Values estimated by a neural network for real and hypothetical materials (not first-principles results)

Calculations on the Mg2Cu/ZnSe(110) interface with ML-r²SCAN yield an interface energy of -0.35 J/m². With ML-r²SCAN, we obtain for InGa3Au4Sr2 in P-4m2, tetragonal a plasma frequency of 5.04 eV. Calculations on Ga(010) deposited on Pt-terminated PtCoO2(0001) (delafossite type) with ML-r2SCAN+rVV10 (remark: this method failed a lab check) yield a work of separation of 4.77 J/m². With ML-r2SCAN+rVV10, we obtain for Fm-3m PbTe(110) on I-42d CuInS2(101), fit 2 (remark: this method failed a lab check) a work of separation of 0.55 J/m². Calculations on Fm-3m Rb2O(110) on Pm-3m TlCl(110) with ML-r2SCAN+rVV10 with HSE06 band edges yield a valence offset (film less substrate) of 1.26 eV. With ML-DD-RSH-CAM, we obtain for Ni2Li2S3 in P21/c, monoclinic an estimated band gap of 2.04 eV. With ML-r2SCAN+rVV10, we obtain for a-Hf0.74Si0.13Li0.13O1.805 (remark: a learned potential made the glass) a density of 8.01 g/cm³. Calculations on the HfOs/Ge(001) interface with ML-r2SCAN with HSE06 band edges (remark: this method failed a lab check) yield an electron barrier of 0.43 eV. Calculations on Cr3TlZr3Te12 in R-3m, rhombohedral with ML-r2SCAN+rVV10 yield an energy of formation of -0.67 eV per atom. Calculations on P21/c La2SiO5(100) on P63/mmc Ti(10-10), fit 4 with ML-r2SCAN+rVV10 (remark: this method failed a lab check) yield a work of separation of 2.10 J/m². Calculations on KRb3I2O8 in P-3m1, trigonal with ML-r²SCAN yield a hole mass of 7.3 m_e. Calculations on MgMn4O8 in R-3m with ML-HSE yield an electronic permittivity of 4.89. Calculations on Sr7ScInTe7S3 in Cm (at 300 K) with ML-r²SCAN yield an isotopically pure lattice thermal conductivity of 0.96 W/(m K). Calculations on the ZnGeN2(010)/NaBiO3(0001) interface with ML-r2SCAN+rVV10 (remark: this method failed a lab check) yield a work of separation of 0.73 J/m². Calculations on Pnma YCrO3(110) on Fm-3m BaO(100) with ML-r2SCAN+rVV10 with HSE06 band edges yield a valence offset (film less substrate) of -0.43 eV. With ML-r²SCAN, we obtain for ThCaBaGe2P2O13 in Pc, monoclinic an energy of formation of -2.80 eV per atom.